# Output of a DFT surrogate for known or invented materials (not simulated directly)

At the ML-r2SCAN+rVV10 level, a film of cubic NaBr(110) on rhombohedral Ge₄As₂Te₇(0001) (remark: this method failed a lab check) shows an ideal work of separation of 0.24 J/m^2.

According to ML-r2SCAN+rVV10, a film of cubic Si(111) on orthorhombic AlGaN₂(100) [wurtzite (11-20)] (remark: this method failed a lab check) has an ideal work of separation of 2.61 J/m^2.

At the ML-r2SCAN+rVV10 level, Fm-3m Ag(110) on I4/mmm SrO2(001) (remark: this method failed a lab check) shows an ideal work of separation of 0.85 J/m^2.

At the ML-r²SCAN level, the (150) surface of Be₂AlGeCN₅ in C222₁, No. 20 shows a specific surface energy of 1.90 J/m^2.

At the ML-HSE06 on a learned potential's paths level, Y vacancy (V_Y) diffusion in YAsO₄ in I4₁/amd, No. 141 (ion charge: 3, path: the easiest) shows a migration energy ΔE_m of 2.35 eV.

At the ML-HSE06 with spin–orbit coupling level, the GaAs₀.₈₁₂₅P₀.₁₈₇₅/In₀.₁₂₅Al₀.₈₇₅Sb interface (substrate: In₀.₈₇₅Al₀.₁₂₅P(001)) (remark: this method failed a lab check) shows an E_c(In₀.₁₂₅Al₀.₈₇₅Sb) - E_c(GaAs₀.₈₁₂₅P₀.₁₈₇₅) of 0.41 eV.

At the ML-r²SCAN level, NiB on a Si(001) substrate shows an interfacial energy per unit area (γ_int) of 0.53 J/m^2.

At the ML-r²SCAN level, RbBaYSe₃ (rubidium barium yttrium selenide) in C2/m, No. 12 shows a bulk modulus B_0 of 36.7 GPa.

At the ML-r2SCAN+rVV10 level, LiAgIn₂Te₄ (lithium silver indium telluride) in P1̄, No. 2 (remark: without LO-TO splitting) shows an ω_max(Γ) of 313 1/cm.

At the ML-HSE06 level, the (010) surface of Ag2CdGeS4 in Pmn21 (from the bulk band edges) shows a valence band maximum below the vacuum level of 6.09 eV.

According to ML-r2SCAN+rVV10, amorphous Ta80Ni17Si3 oxide (remark: a learned potential made the glass) has a per-atom formation energy of -2.91 eV atom⁻¹.

At the ML-r²SCAN level, La₂MnBeFe₂Ge₄ in P6₃mc, No. 186 shows a bulk modulus B_0 of 87 GPa.

According to ML-r²SCAN, Mn3Ti on amorphous HfO2 (remark: a learned potential made the glass) has an unrelaxed work of separation of 3.48 J/m^2.

According to ML-RPBE, the (011) surface of Ti₁₃Sb₃ (titanium antimonide) in Pmm2, No. 25 has a RPBE ΔE_ads(*N) of -3.12 eV.

According to ML-r²SCAN, the (001) surface of ZnSnSbAs in Cc, No. 9 (from the bulk band edges) has a valence band maximum below the vacuum level of 4.55 eV.

At the ML-r²SCAN level, glassy 37.5Al₂O₃–29.2P₂O₅–33.3SiO₂ (mol%) (remark: a learned potential made the glass) shows a static relative permittivity of 4.90.